Surrogate-model predictions

Crystal & Symmetry & System & Method & Remark & Result \\
\hline
HfZrO4 & Pc & Sc on Zr's site next to interstitial O, an ordered alloy & surrogate HSE06 & shallow levels aren't counted & +2/+1 ionization level above the VBM 0.63 eV \\
monoclinic HfO2 & - & nearest-neighbor pair of a hydrogen atom at an interstitial site and a copper atom occupying a hafnium site & ML-predicted HSE06 & shallow levels aren't counted & thermodynamic 0/-1 level above the valence band 1.68 eV \\
diamond & - & N_C substitution beside substitutional In on the C sublattice & ML-HSE06 & shallow levels aren't counted & thermodynamic charge transition level (0/-1) from the valence band 4.72 eV \\
rhombohedral perovskite LaAlO3 & - & complex of O on the La site and a vacant Al site & ML-estimated HSE06 & shallow levels aren't counted & energy of the -2/-3 transition above the valence band top 2.78 eV \\
α-Ge & - & Ag at a Ge site next to substitutional C on the Ge sublattice & ML-estimated HSE06 & shallow levels aren't counted & transition level for -1/-2 relative to the VBM 0.55 eV \\
wurtzite GaN & - & hafnium replacing a gallium atom beside silver at a gallium site & ML-HSE06 & shallow levels aren't counted & ε(+1/0) above the valence band maximum 0.46 eV \\
4H-SiC & - & sulfur in place of one silicon atom beside chlorine on the carbon site & ML-estimated HSE06 & shallow levels aren't counted & E(0/-1) − E_VBM 2.98 eV \\
bulk hexagonal BN & - & Ta_B-V_B pair & estimated HSE06 & shallow levels aren't counted & transition level for +2/+1 relative to the VBM 0.29 eV \\